Learned estimates of DFT results for possibly hypothetical materials.

1. largely disordered WY on amorphous ZrO2: ML-r2SCAN (remark: a learned potential made the glass; this method failed a lab check) gate electrode EWF 3.51 eV
2. interface between Sr3Fe and amorphous ZrO2: ML-r2SCAN (remark: a learned potential made the glass; this method failed a lab check) gate electrode EWF 3.55 eV
3. interface between crystalline Zr3TiC4 and amorphous Al2O3: ML-r2SCAN (remark: a learned potential made the glass; this method failed a lab check) gate electrode EWF 4.31 eV
4. interface between crystalline Al3BeN4 and amorphous Al2O3: ML-r2SCAN (remark: a learned potential made the glass; this method failed a lab check) gate electrode EWF 3.95 eV
5. interface between crystalline Ru3Sr and amorphous Al2O3, with 7 interfacial O atoms per nm²: ML-r2SCAN (remark: a learned potential made the glass; this method failed a lab check) gate electrode EWF 3.66 eV
6. WAg on amorphous HfO2: ML-r2SCAN (remark: a learned potential made the glass; this method failed a lab check) gate electrode EWF 3.89 eV
7. interface between crystalline W3VC4 and amorphous HfO2: ML-r2SCAN (remark: a learned potential made the glass; this method failed a lab check) gate electrode EWF 4.31 eV
8. largely disordered Y3Rh on amorphous Al2O3: ML-r2SCAN (remark: a learned potential made the glass; this method failed a lab check) gate electrode EWF 3.29 eV